Surrogate-model predictions for materials that may not exist (not simulated directly).

Crystal	Theory	Unrelaxed interfacial cleavage energy [J m-2]
RuO2(110)/1L BiOCl junction	ML-r2SCAN+rVV10	0.43
NiTe2/1L PtSe2 junction	ML-r2SCAN+rVV10	0.32